Estimated by a model fitted to DFT

Task: estimate the ML-predicted r2SCAN+rVV10 result for Mn₃Ga(001) on Ba₂PdF₆(100) (remark: this method failed a lab check: work of separation).
Answer: ideal work of separation 1.28 J/m2